Task: estimate the ML-r2SCAN with HSE06's shift result for amorphous Nb62Hf26La12 oxynitride with 36% N (remark: a learned potential made the glass; this method failed a lab check).
Answer: n(633 nm) 2.49

Q: What does ML-r2SCAN with HSE06's shift give for amorphous Si45B30Ca18Y7 oxynitride with 39% N (remark: a learned potential made the glass; this method failed a lab check)?
A: The n(633 nm) is 1.76.

Q: What does ML-r2SCAN with HSE06's shift give for a-Zr0.42Al0.36Ge0.22O1.82 (remark: a learned potential made the glass; this method failed a lab check)?
A: The n(633 nm) is 1.93.

Task: estimate the ML-r2SCAN with HSE06's shift result for a-Hf0.54Pt0.15N0.27H0.04 (density 2.424 g/cm³) (remark: a learned potential made the glass; this method failed a lab check).
Answer: n(633 nm) 2.51

Q: What does ML-r2SCAN with HSE06's shift give for amorphous In80Bi11Ba9 oxide (remark: a learned potential made the glass; this method failed a lab check)?
A: The n(633 nm) is 2.15.

Q: What does ML-r2SCAN with HSE06's shift give for amorphous Zn51In26Mg23 oxide (remark: a learned potential made the glass; this method failed a lab check)?
A: The n(633 nm) is 2.03.

Q: What does ML-r2SCAN with HSE06's shift give for amorphous Si79La17Hf4 oxynitride with 19% N (remark: a learned potential made the glass; this method failed a lab check)?
A: The n(633 nm) is 1.72.

Q: What does ML-r2SCAN with HSE06's shift give for a-Ti0.73La0.27O1.865 (remark: a learned potential made the glass; this method failed a lab check)?
A: The n(633 nm) is 2.28.

Task: estimate the ML-r2SCAN with HSE06's shift result for amorphous Hf77Ti14P9 oxide (remark: a learned potential made the glass; this method failed a lab check).
Answer: n(633 nm) 2.07

Q: What does ML-r2SCAN with HSE06's shift give for amorphous Nb74Al26 oxide (remark: a learned potential made the glass; this method failed a lab check)?
A: The n(633 nm) is 2.03.

Q: What does ML-r2SCAN with HSE06's shift give for a-Ti0.8Ge0.2O2 (remark: a learned potential made the glass; this method failed a lab check)?
A: The n(633 nm) is 2.26.

Q: What does ML-r2SCAN with HSE06's shift give for a-Hf0.4La0.24Te0.22Y0.14O1.81 (remark: a learned potential made the glass; this method failed a lab check)?
A: The n(633 nm) is 2.06.

Task: estimate the ML-r2SCAN with HSE06's shift result for a-Ca0.1Si0.65B0.07O0.18 (density 2.153 g/cm³) (remark: a learned potential made the glass; this method failed a lab check).
Answer: n(633 nm) 3.3

Task: estimate the ML-r2SCAN with HSE06's shift result for a-AlOxNy (O:N = 77:23) (remark: a learned potential made the glass; this method failed a lab check).
Answer: n(633 nm) 1.77

Task: estimate the ML-r2SCAN with HSE06's shift result for a-ScHfOxNy (Sc:Hf = 52:48, O:N = 71:29) (remark: a learned potential made the glass; this method failed a lab check).
Answer: n(633 nm) 2.32

Q: What does ML-r2SCAN with HSE06's shift give for a-Ta0.8Al0.14Ga0.06O2.3 (remark: a learned potential made the glass; this method failed a lab check)?
A: The n(633 nm) is 2.02.